ML-HSE gives Cu2Na2NbSe4 (C2/m) an estimated bandgap energy of 0.0 eV.